Note: every value here is a machine-learned estimate of the named method's result; none was calculated or measured. Some random noise has been added.

Next is the sulfur-carbon pair (S$_{O}$–C$_{i}$) in hafnium oxide (HfO$_{2}$) (Pca2$_{1}$, No. 29), where estimated HSE06 puts the E$_{bind}$ (isolated defects minus complex) for neutral defects at 0.7 eV.
Estimated pair binding energy (neutral pair from neutral constituents, isolated defects minus complex) for the Br_Sb-Hf_i complex in zinc-blende gallium antimonide (F-43m) (estimated HSE06): 1.1 eV.
The estimated HSE06 value of the association energy for neutral pair from neutral constituents (isolated defects minus complex) for the hydrogen-palladium pair (H_Te–Pd_i) in zinc telluride is about 1.9 eV.
Our estimated HSE06 estimate of the complex binding energy for neutral defects (> 0 is attractive) for the Zr–Pt complex (Zr_Si–Pt_i) in 4H-CSi is 1.01 eV.
Q: What is the estimated HSE06 binding energy (positive if they attract) (between neutral defects) for a complex of bromine replacing oxygen and carbon replacing oxygen (Br_O–C_O) in m-HfO2? A: 4.24 eV.
With estimated HSE06, the binding energy (positive if they attract) (between neutral defects) for the Co_Hf-Mo_i complex in orthorhombic HfO2 (hafnium oxide) (Pca21) is 7.55 eV.
